{"formula": "Rb4CaTi3O12", "sg": "#229", "xc": "ML-HSE06", "estimated band gap [eV]": 1.23}
{"formula": "ScGeTe4", "sg": "#2", "xc": "ML-GW (G₀W₀@r2SCAN)", "estimated band gap [eV]": 0.90}
{"formula": "Cr(TeO3)F", "sg": "P21/c", "xc": "ML-HSE06", "estimated band gap [eV]": 4.15}
{"formula": "Mn3WN4", "sg": "#31", "xc": "ML-HSE06", "estimated band gap [eV]": 2.74}